| compound | space group | case | method | percentage contribution of tunneling to thermal conductivity |
|---|---|---|---|---|
| Cu4CdZnSn2S8 | C2 | at 300 K | ML-r2SCAN meta-GGA | 2.5 |
| Mg₃(BO₃)₂ | Pnnm | T = 300 K | ML-r2SCAN meta-GGA | 4.9 |
| CuBi2PBrCl3 | P-1 | at 300 K | ML-r2SCAN meta-GGA | 14.4 |
| RhAlS₂ | I2₁2₁2₁ | T = 300 K | ML-r2SCAN meta-GGA | 1.5 |
| BaS₂O₄(SbO₄)₂ | P2₁/c | T = 300 K | ML-r2SCAN meta-GGA | 28.9 |
| Cs₂NaRhCl₆ | P3̄m1 | T = 300 K | ML-r2SCAN+rVV10 | 14.0 |
| CuZn(SeO3)2 | C2/m | at 300 K | ML-r2SCAN meta-GGA | 6.1 |
| LiCaP | P6₃mc | T = 300 K | ML-r2SCAN meta-GGA | 3.9 |
| Mg6Si4Ge2As3P9 | P-31c | at 300 K | ML-r2SCAN+rVV10 | 5.8 |
| Ca₆Ge₃Pt₃N₁₀ | Pmn2₁ | T = 300 K | ML-r2SCAN meta-GGA | 10.7 |
| Zn2MnWO6 | P21/c | at 300 K | ML-r2SCAN+U | 24.2 |
| MnCl₃ | C2/c | T = 300 K | ML-r2SCAN+U+rVV10 | 6.1 |
| RbCaVO₄ | Cmcm | T = 300 K | ML-r2SCAN meta-GGA | 14.9 |
| Cu₂GeO₅ | P2₁/m | T = 300 K | ML-r2SCAN meta-GGA | 2.7 |
| BaZnV₂O₇ | P2₁/c | T = 300 K | ML-r2SCAN meta-GGA | 47.5 |
| Ac₃SbO₆ | P2₁/c | T = 300 K | ML-r2SCAN meta-GGA | 25.6 |
| Fe3Ge7O14 | Immm | at 300 K | ML-r2SCAN+U | 12.7 |
| bobjonesite (VO(SO₄)·3H₂O) | - | T = 300 K | ML-r2SCAN+U | 25.4 |
| CsY(CO₃)₂ | C2/c | T = 300 K | ML-r2SCAN meta-GGA | 25.9 |
| LiPa₃O₈ | I4/mmm | T = 300 K | ML-r2SCAN meta-GGA | 11.1 |
| FeSbS4 | C2/m | at 300 K | ML-r2SCAN+rVV10 | 0.7 |
| Ba₂Ca₂Bi₂Se | I4/mmm | T = 300 K | ML-r2SCAN+rVV10 | 7.6 |
| BaSrMgMnO4 | P-1 | at 300 K | ML-r2SCAN meta-GGA | 18.0 |
| NaZnHSe | R-3m | at 300 K | ML-r2SCAN+rVV10 | 7.0 |
| AgLi₂AsS₄ | I4̄2m | T = 300 K | ML-r2SCAN meta-GGA | 9.7 |
| K₂BeGeS₄ | C2 | T = 300 K | ML-r2SCAN meta-GGA | 14.4 |
| Sn₃FeS₄ | P4̄3m | T = 300 K | ML-r2SCAN meta-GGA | 7.2 |
| CsRb₄KBi₂ | P3c1 | T = 300 K | ML-r2SCAN+rVV10 | 18.2 |
| InS | Pmna | at 300 K | ML-r2SCAN+rVV10 | 1.3 |
| Cs₂TiSe₃ | Cmcm | T = 300 K | ML-r2SCAN+rVV10 | 16.2 |
| SrCaS2 | R-3m | at 300 K | ML-r2SCAN+rVV10 | 0.8 |
| Er2NCl3 | I4/m | at 300 K | ML-r2SCAN meta-GGA | 13.3 |